crystal	space group	system	functional	remark	transition level above valence band (+1/0) [eV]
orthorhombic Mg₂InSbN₄	Pmn2₁	V_Sb	ML-DFT-HSE06	further charges may be stable	2.1
triclinic HfP₂O₇	P1	Hf_P	ML-DFT-HSE06	further charges may be stable	1.1
orthorhombic Ca₂SiO₄	Pnma	P_O	ML-DFT-HSE06	further charges may be stable	2.5
tetragonal CdBe₄Te₅	I4̄	I_Te	ML-DD-RSH-CAM	further charges may be stable	2.7